Gd8Sc8W7SO48 (space group P1) was studied in ML-r2SCAN, where its bulk modulus K equals 163 GPa. Within ML-r2SCAN, Ba2ThReO6 (space group Fm-3m) is found to have a bulk modulus K of 157 GPa. Ca2AsMoC6 (space group P21/c) was studied in ML-r2SCAN+U, where its bulk modulus K equals 115 GPa. Within ML-r2SCAN, Na3Ca5Y3Zn4Mo3O24 (space group P-1) is found to have a bulk modulus K of 118 GPa. Ta4Cr3H6 (space group P1) was studied in ML-r2SCAN, where its bulk modulus K equals 165 GPa. Within ML-r2SCAN, CoNbAs (space group Pnma) is found to have a bulk modulus K of 212 GPa. In2S (diindium sulfide) (space group P-3m1) was studied in ML-r2SCAN, where its bulk modulus K equals 28.6 GPa. Ba6SbAsN2 (space group P21) was studied in ML-r2SCAN+rVV10, where its bulk modulus K equals 34.1 GPa. Within ML-PBEsol, Y12In3Ni4Sn9 (space group Imm2) is found to have a bulk modulus K of 77 GPa. Hf3Ge5Se3S2 (space group P4/nmm) was studied in ML-r2SCAN+rVV10, where its bulk modulus K equals 86 GPa. Within ML-r2SCAN+rVV10, La6LuGaSbAs (space group P4/mmm) is found to have a bulk modulus K of 50.3 GPa. SrCd2As2 (space group P-3m1) was studied in ML-r2SCAN+rVV10, where its bulk modulus K equals 56 GPa. Sc4Bi3Se (space group Cmmm) was studied in ML-r2SCAN, where its bulk modulus K equals 68 GPa. ZnGa2SiAs4 (space group I-4) was studied in ML-r2SCAN, where its bulk modulus K equals 75 GPa. BaSrMn2Co2O6 (space group Immm) was studied in ML-r2SCAN, where its bulk modulus K equals 117 GPa. Within ML-PBEsol, Ti6InP (space group Pm-3) is found to have a bulk modulus K of 131 GPa.